ML estimates for known or invented materials (not first-principles results):

According to ML-r2SCAN+rVV10, Rh(100) on MnAl(001) has a V<sub>CPD</sub> of 1.2 eV.

According to ML-r2SCAN+rVV10, Ti<sub>2</sub>AlN(0001) on Hf(0001) has a V<sub>CPD</sub> of 0.3 eV.

According to ML-r2SCAN+rVV10, Ni<sub>5</sub>Ge<sub>3</sub>(100) on Fe(100) has a V<sub>CPD</sub> of 1.0 eV.

At the ML-r2SCAN+rVV10 level, MoP<sub>2</sub>(111) on TaSb<sub>2</sub>(001), fit 4 shows a V<sub>CPD</sub> of 1.1 eV.

At the ML-r2SCAN+rVV10 level, P63/mmc Tc(0001) on Fd-3m NdMg2(111) shows a V<sub>CPD</sub> of 1.5 eV.

At the ML-r2SCAN+rVV10 level, YIr<sub>2</sub>(111) on MoSi<sub>2</sub>(001) shows a V<sub>CPD</sub> of -1.1 eV.

According to ML-r2SCAN+rVV10, P-3m1 Ta2C(01-11) on Pnma TiSi(110) has a V<sub>CPD</sub> of 0.4 eV.

According to ML-r2SCAN+rVV10, ThP(100) on NiSi(001), fit 3 has a V<sub>CPD</sub> of -1.7 eV.